Neural-network predictions:

With ML-DD-RSH-CAM with spin-orbit coupling, we obtain for tetragonal TlGaPo₃F₁₆ (P4₂/mnm, tetragonal) a predicted band gap of 7.3 eV.